Neural-network predictions for known or invented materials.

| Formula | Space group | Functional | Result |
|---|---|---|---|
| Sr3PbTe4 | #166 | ML-HSE06 | electronic part of the relative permittivity (ε_el) 7.1 |
| NaLi2BV2O8 | #2 | ML-HSE06 | electronic part of the relative permittivity (ε_el) 3.0 |
| YB5O8(OH)2 | #5 | ML-r2SCAN | electronic part of the relative permittivity (ε_el) 3.0 |
| Mg2GaF7 | #12 | ML-r2SCAN | electronic contribution to the dielectric constant from r2SCAN 2.0 |
| OsMo7Se16 | Cm | ML-r2SCAN | electronic part of the relative permittivity (ε_el) 14 |
| Hf3ZrGa4F28 | P21 | ML-HSE06 | electronic part of the relative permittivity (ε_el) 2.2 |
| Ca4AsCl5 | C2/m | ML-r2SCAN and r2SCAN+rVV10 | electronic part of the relative permittivity (ε_el) 3.5 |
| Al2TeO6 | P42/mnm | ML-r2SCAN | electronic part of the relative permittivity (ε_el) 3.6 |
| KNa3Ca2H8 | I4/mmm | ML-r2SCAN | electronic part of the relative permittivity (ε_el) 2.9 |
| MgHg4Se5 | #82 | ML-r2SCAN | electronic contribution to the dielectric constant from r2SCAN 10 |
| Ca3MoO6 | C2/m | ML-HSE06 | electronic part of the relative permittivity (ε_el) 4.0 |
| ZnI2 | P-3m1 | ML-r2SCAN | electronic contribution to the dielectric constant from r2SCAN 5.0 |
| BiMg2ScO6 | #63 | ML-HSE06 | electronic part of the relative permittivity (ε_el) 4.0 |
| AlSb | F-43m | ML-HSE06 | electronic part of the relative permittivity (ε_el) 10 |
| Ag24Sb7PS32 | #8 | ML-r2SCAN and PBEsol+U | electronic part of the relative permittivity (ε_el) 9 |
| TiZn3CuSeO9 | P31c | ML-HSE06 | electronic part of the relative permittivity (ε_el) 4.3 |